Surrogate-model predictions

Compound, Space group, Case, Theory, Result
TiO2, I41/amd, "Ta migration by the interstitial mechanism, anatase, charge +5", ML-HSE06, migration enthalpy 2.41 eV
InP, F-43m, "interstitially diffusing Ge carrying total charge -2, zinc-blende", ML-estimated HSE06, migration energy 1.12 eV
Ge, Fd-3m, "vacancy-mediated Y_Ge (V_Ge partner) in charge state +3, diamond-cubic", ML-HSE06, diffusion barrier 1.79 eV
Ga2O3, -, "mobile interstitial Pt in the +4 charge state, β-phase", ML-estimated r2SCAN, long-range migration barrier 1.69 eV
BN, F-43m, "interstitial Pt atom, q = 0, zinc-blende", ML-estimated r2SCAN, long-range migration barrier 1.53 eV
zinc-blende BAs, -, -3 state of vacancy-assisted La on B sites (with V_B), ML-r2SCAN, migration energy 3.93 eV
Si, -, "Hf_Si–V_Si pair with charge 0, diamond-cubic", surrogate r2SCAN, rate-limiting migration barrier 2.29 eV
zinc-blende AlAs, -, B on the Al site paired with a Al vacancy carrying total charge -3, ML-estimated r2SCAN, energy barrier for diffusion (excluding formation) 2.24 eV
AlN, P63mc, "migration of interstitial Ta, wurtzite, charge +1", estimated r2SCAN, energy barrier for diffusion (excluding formation) 1.71 eV
ZnO, P63mc, "interstitial Ga atoms, q = +1, wurtzite", ML-predicted r2SCAN, migration barrier 0.83 eV
ZrO2, P21/c, "Sc_i in charge state +3, monoclinic", ML-estimated r2SCAN, migration enthalpy 2.26 eV
ZnTe, F-43m, "interstitial Ge atom [+1], zinc-blende", ML-estimated r2SCAN, migration energy 0.64 eV
GaSb, -, "Si_Ga with a neighbouring V_Ga with charge +1, zinc-blende", estimated r2SCAN, migration enthalpy 1.85 eV
YOF, R-3m, "migration of interstitial Ca, rhombohedral, charge +2", estimated r2SCAN, migration barrier 1.89 eV
Al2O3, C2/m, "W migration by the interstitial mechanism, θ-phase, charge 0", ML-r2SCAN, migration barrier 0.8 eV
CdTe, F-43m, "O_Te-V_Te pair in charge state -2, zinc-blende", surrogate HSE06, migration barrier 1.84 eV
InGaAs2, -, "interstitially diffusing Hf, q = +2, ordered zinc-blende", ML-estimated r2SCAN, kinetic barrier to long-range diffusion 1.15 eV
ZrSiO4, I41/amd, "migration of interstitial Ge, zircon-type, charge +2", ML-estimated r2SCAN, migration barrier 0.71 eV
diamond, -, substitutional I on the C sublattice diffusing with a C vacancy with charge -1, estimated r2SCAN, migration enthalpy 9.87 eV
Ir, Fm-3m, "Pd_Ir + V_Ir complex, fcc", estimated r2SCAN, hopping barrier for long-range diffusion 2.48 eV
SiC, F-43m, "Ta_Si-V_Si pair in the +3 charge state, 3C", ML-r2SCAN, migration barrier 5.71 eV
fluorite-type NiSi2, -, Zn_Si–V_Si complex, ML-predicted r2SCAN, activation energy for migration 1.83 eV
HfSiO4, I41/amd, "Fe migration by the interstitial mechanism, zircon-type, charge +1", ML-r2SCAN, kinetic barrier to long-range diffusion 0.47 eV
ZnS, -, "interstitial Ti, q = 0, zinc-blende", surrogate r2SCAN, rate-limiting migration barrier 1.18 eV